Machine-learning estimates, not calculations

| compound | functional | remark | ideal work of separation [J/m2] |
|---|---|---|---|
| P63/mmc Be(10-11) on Pbcn W2C(111) | ML-r2SCAN+rVV10 | - | 4.06 |
| InBi(001) (P4/nmm) on P2O5(100) (Pnma) | ML-r2SCAN+rVV10 | this method failed a lab check: work of separation | 0.21 |
| Fm-3m Ir(100) on R-3c AlF3(01-12) | ML-r2SCAN+rVV10 | this method failed a lab check: work of separation | 0.42 |
| NbSi2(10-10) (P6_222) on GaP(110) (F-43m) | ML-r2SCAN+rVV10 | this method failed a lab check: work of separation | 1.66 |
| Ti3B4(001) (Immm) on Ca3SiO(001) (Pnma) | ML-r2SCAN+rVV10 | this method failed a lab check: work of separation | 0.93 |
| Cmcm Hf3AlN(001) on F-43m BeTe(100) | ML-r2SCAN+rVV10 | this method failed a lab check: work of separation | 1.93 |
| Cu3Sn(001) (Pmmn) on Zr2Se(010) (Pnnm) | ML-r2SCAN+rVV10 | - | 2.33 |
| Pn-3m Cu2O(110) on F-43m TaRuSb(110) | ML-r2SCAN+rVV10 | - | 2.53 |
| CoSi2(110) (Fm-3m) on InAs(110) (F-43m) | ML-r2SCAN+rVV10 | this method failed a lab check: work of separation | 1.44 |
| PtSe2(0001) (P-3m1) on ScS(100) (Fm-3m) | ML-r2SCAN+rVV10 | - | 0.85 |
| Ni3Si(110) (Pm-3m) on NaCl(110) (Fm-3m) | ML-r2SCAN+rVV10 | this method failed a lab check: work of separation | 0.85 |
| Fm-3m Au(111) on P-3m1 Cs2PtC2(10-10) | ML-r2SCAN+rVV10 | this method failed a lab check: work of separation | 0.61 |
| Co(100) (Fm-3m) on Pb(111) (Fm-3m) | ML-r2SCAN+rVV10 | - | 2.56 |
| SrTl(110) (Pm-3m) on ScRh3(100) (Pm-3m) | ML-r2SCAN+rVV10 | - | 2.9 |
| P63/mcm Hf5Ge3(0001) on I4/mmm TaNi2(110) | ML-r2SCAN+rVV10 | - | 4.08 |
| W(110) (Im-3m) on CaGa2As2(10-14) (R-3m) | ML-r2SCAN+rVV10 | this method failed a lab check: work of separation | 2.12 |
| Yb(110) (Fm-3m) on YPt2(111) (Fd-3m) | ML-r2SCAN+rVV10 | - | 2.72 |
| BaAu2O4(112) (I4_1/a) on Ag2MoO4(110) (Fd-3m) | ML-r2SCAN+rVV10 | - | 1.8 |
| Tl2PtCl6(111) (Fm-3m) on ZrSe2(0001) (P-3m1) | ML-r2SCAN+rVV10 | - | 0.27 |
| Fd-3m LaRu2(110) on I4/mcm Ir3Si(001) | ML-r2SCAN+rVV10 | - | 4.68 |
| Ir3Si(110) (I4/mcm) on BaCO3(101) (Pnma) | ML-r2SCAN+rVV10 | this method failed a lab check: work of separation | 1.33 |
| TiAl(101) (P4/mmm) on PdGa(110) (P2_13) | ML-r2SCAN+rVV10 | - | 3.28 |
| LaRh(010) (Cmcm) on CuAu3(111) (Pm-3m) | ML-r2SCAN+rVV10 | - | 2.32 |
| Ir(110) (Fm-3m) on ZrSi2(021) (Cmcm) | ML-r2SCAN+rVV10 | - | 5.07 |